Neural-network predictions for materials that may not exist.

Within ML-DFT-r2SCAN, cubic MoAg3 [Pm-3m] is found to have a reflectance at a wavelength of 650 nm of 63.5 %. melt-quenched amorphous Zn5C89H6 (2.959 g/cm3) was studied in ML-r²SCAN+rVV10 (remark: a learned potential made the glass), where its average nearest-neighbor bond length equals 1.552 Å. Within ML-DFT-r2SCAN, LaGaOS2 [Pca21] is found to have a C44 of 34.2 GPa. orthorhombic SnP2 [Pbam] was studied in ML-r²SCAN+rVV10, where its predicted band gap volume deformation potential equals 2.39 eV.